C₁₆H₂₂N₄NiO₁₀S₂ [P1̄, triclinic]; ML-r2SCAN+rVV10; enthalpy of formation -0.45 eV/atom
β-Sc2O3/β-Al0.75Ga1.25O3 on β-Ga2O3(001); an ML model of a dielectric-dependent hybrid with spin–orbit coupling (remark: this method failed a lab check); valence-band offset (β-Sc₂O₃ minus β-Al₀.₇₅Ga₁.₂₅O₃) 0.05 eV
a-Si₀.₆₈B₀.₁₇Mg₀.₁₅O₀.₅₇₅N₀.₇₉₄; ML-r2SCAN+rVV10 (remark: a learned potential made the glass); formation energy -1.76 eV/atom
MgSb3Be2 [Im-3m]; ML-r²SCAN; rigidity modulus 12.1 GPa
La3In9Ga3FeRu12 [R-3m]; ML-r²SCAN; unscreened plasma frequency 2.33 eV
Rb2Si3O7 [R-3m], interstitial Ba; an ML model of the study of a defect (r2SCAN+rVV10, against HSE06's band edges) (remark: further charges may be stable); defect formation energy (DFE) with EF at the center of the band gap, under defect-favoring growth conditions 5.59 eV
Ag₂Cr₂O₇ [C2/m, monoclinic]; ML-HSE06; predicted band gap Eg 1.97 eV
AgMg₂GaS₄ [I4̄2m, tetragonal], migration of the Ag interstitial, ion charge: 1, path: the easiest; ML-HSE06 on a learned potential's paths; barrier height for migration 0.22 eV
Fr3LaSb2O6 [Cm]; ML-HSE06; clamped-ion dielectric permittivity ε(∞) 3.47
a-(Y₂O₃)₀.₂₇₇(ZrO₂)₀.₃₉₄(Al₂O₃)₀.₁₈₂(HfO₂)₀.₁₄₆; ML-r²SCAN (remark: a learned potential made the glass); DC dielectric constant 18.0
Sn2O3 [R-3], O and Sn on each other's sites, charge: 0; ML-r²SCAN; antisite pair formation energy (nearby sites) 6.68 eV
Al0.4375Ga0.5625Sb/AlAs0.25Sb0.75 on GaSb(001); ML-HSE06 with spin–orbit coupling (remark: this method failed a lab check); conduction-band offset (AlAs₀.₂₅Sb₀.₇₅ minus Al₀.₄₃₇₅Ga₀.₅₆₂₅Sb) -0.09 eV
W₅Si₃ on a Si(001) substrate; ML-r2SCAN with HSE06 band edges (remark: this method failed a lab check); Ec − EF at the interface 0.59 eV
AlP/GaAs0.5625P0.4375 on GaAs(001); ML-HSE06 with spin–orbit coupling (remark: this method failed a lab check); conduction-band offset (GaAs₀.₅₆₂₅P₀.₄₃₇₅ minus AlP) 0.58 eV
MgCd2B6Se12 [R-3m]; ML-DD-r2SCANH with spin-orbit coupling; predicted band gap Eg 2.91 eV
C₉H₁₀P₂S₂ [P1̄, triclinic]; ML-r2SCAN+rVV10; hole effective mass mp* 5.7 mₑ
Cu₃Zr₂Ta₂O₁₂(100) surface [Pn3̄, cubic]; ML-r2SCAN+U; ionization potential (IP) 6.21 eV
Ru2Si on InGaAs2(001); ML-r²SCAN; specific interfacial energy 1.12 J m-2
InAs(100) [F4̄3m] on a Cu₂SiS₃(010) [Cc] substrate; ML-r2SCAN+rVV10 (remark: this method failed a lab check); work of separation W_sep 0.64 J m-2
PbAt2 [R-3m]; ML-r2SCAN+rVV10; hole effective mass mp* 0.74 mₑ
CuScSnSe₃ [P2₁/m, monoclinic], H in an interstitial position, defect formation energy minimized over growth conditions; ML-r2SCAN with HSE06 band edges (remark: further charges may be stable); defect formation energy at mid-gap 1.66 eV
CuZn₃InS₅ [P1, triclinic], N-on-S substitution, defect formation energy minimized over growth conditions; ML-r2SCAN with HSE06 band edges (remark: further charges may be stable); defect formation energy at mid-gap 2.08 eV
Mg2SnTa2O8 [C2/c]; ML-r²SCAN; average electron effective mass 4.7 mₑ
TiSb₂ on an AlGaSb₂(001) substrate; ML-r²SCAN; specific interfacial energy 0.93 J m-2